All results below come from a machine-learned surrogate that estimates what the named method would give; none is a calculation or measurement. Some random noise has been added.

Property: segregation energy (dopant energy at the best interface site minus that inside the semiconductor); system: the Au_i defect in the interfacial region of Sn (white tin)/Ge(001) (remark: an idealized interface); surrogate r2SCAN value: -3.0 eV.
The pairwise binding energy that surrogate HSE06 assigns to the 1NN complex of As substituting for Si with substitutional Zr on the Si site in Si (Fd-3m) (remark: all defects neutral) is 0.8 eV.
Modelling the 1NN complex of Nb occupying one Ge site with interstitial O in Ge with surrogate HSE06, one finds that the pairing energy (isolated neutral defects minus neutral pair, positive if bound) is 1.74 eV.
Method: surrogate r2SCAN; property: relaxed adhesion energy (work per area to split the interface, minimized over which surface keeps the impurity); structure: an interface holding B at a coverage of 0.68 ML between NiAl(110) and Si-ended CoSi(111) (FeSi structure) (remark: not checked against measurements); value: 2.42 J/m2.
Surrogate r2SCAN | an extra Pt atom between lattice sites at the boundary between SiGe(001) and a film of Gd3Si5 (remark: an idealized interface) | bulk-to-interface segregation energy | about -4.2 eV
For the Sn(100)/V-ended V2AlC(0001) (211 MAX structure) interface with 1.25 ML of N (remark: this method has passed no lab check, and failed one on pairs that react), the film-substrate work of separation (including relaxation, with the impurity remaining on the surface where it is more stable) expected from surrogate r2SCAN+rVV10 is 1.4 J/m2.
Applied to Cu2O containing the Pt_i defect and Y at a site normally held by Cu as nearest neighbours, surrogate HSE06 gives the pair binding energy (neutral charge states, negative if unbound) as about 1.6 eV.
Q: What is the surrogate HSE06 binding energy (energy released when two neutral defects form a neutral pair) for SiGe, ordered as zinc blende (the real alloy is random) containing Fe at an interstitial site and an interstitial Co atom as nearest neighbours? A: 1.0 eV.
What does surrogate HSE06 give for the pairing energy (isolated neutral defects minus neutral pair, positive if bound) of a single P atom replacing Ga paired with the Mo-on-In substitution at nearest-neighbour distance in InGaAs2 (P-4m2)? 0.8 eV.
Surrogate HSE06 predicts the pair binding energy for the 1NN complex of Ru at an interstitial site with the N_Ge substitutional defect in germanium (remark: all defects neutral) to be about 2.3 eV.
Note that the surrogate HSE06 pair binding strength (energy by which the neutral pair lies below its separate neutral constituents) for one Ba atom in place of a host Si atom directly beside a single Cu interstitial in SiGe (F-43m) is about 2.3 eV.
Checked the surrogate HSE06 binding energy (neutral pair relative to its separate neutral parts, positive if bound) for the first-neighbour pair formed by P substituting for N and interstitial N in BN (P63/mmc) and got 3.3 eV.
Our surrogate HSE06 estimate of the neutral-pair binding energy for the O-on-Si substitution directly beside Ca on the Si sublattice in Si is 3.53 eV.
Evaluating the binding energy (neutral pair relative to its separate neutral parts, positive if bound) for one Zn atom in an interstitial position directly beside C substituting for O in GeO2 (P42/mnm) with surrogate HSE06 gives 2.7 eV.
